At the ML-DFT-HSE06 level, Ga2GeO4 (Ama2) (remark: without LO-TO splitting) shows a highest-frequency Γ mode without LO–TO splitting of 874 cm-1.
According to ML-DFT-HSE06, La2Hf2O7 (Fd-3m) (remark: without LO-TO splitting) has a highest-frequency Γ mode without LO–TO splitting of 762 cm-1.
At the ML-r²SCAN+U level, Mg2MnZrO6 (R3) (remark: without LO-TO splitting) shows a highest-frequency Γ mode without LO–TO splitting of 724 cm-1.
According to ML-DFT-r2SCAN, Pa2Ag9SbO12 (P4122) (remark: without LO-TO splitting) has a highest-frequency Γ mode without LO–TO splitting of 689 cm-1.
According to ML-r²SCAN+rVV10, In4SnSb2Se (I-42m) (remark: without LO-TO splitting) has a highest-frequency Γ mode without LO–TO splitting of 197 cm-1.
At the ML-DFT-r2SCAN level, Cs3P (P63/mmc) (remark: without LO-TO splitting) shows a highest-frequency Γ mode without LO–TO splitting of 163 cm-1.
According to ML-r²SCAN+rVV10, Be3Ga5Hg2P5Se5 (Cc) (remark: without LO-TO splitting) has a highest-frequency Γ mode without LO–TO splitting of 547 cm-1.
At the ML-r²SCAN+rVV10 level, Ag2BaSiS4 (I-42m) (remark: without LO-TO splitting) shows a highest-frequency Γ mode without LO–TO splitting of 512 cm-1.
According to ML-DFT-r2SCAN, CaNb2O6 (Pbam) (remark: without LO-TO splitting) has a highest-frequency Γ mode without LO–TO splitting of 877 cm-1.
At the ML-r²SCAN+rVV10 level, Al2Te5 (I4/m) (remark: without LO-TO splitting) shows a highest-frequency Γ mode without LO–TO splitting of 355 cm-1.
According to ML-r²SCAN+U, Nb3SiGe2O12 (P-1) (remark: without LO-TO splitting) has a highest-frequency Γ mode without LO–TO splitting of 989 cm-1.
According to ML-DFT-r2SCAN, calcium metasilicate (Pca21) (remark: without LO-TO splitting) has a highest-frequency Γ mode without LO–TO splitting of 1092 cm-1.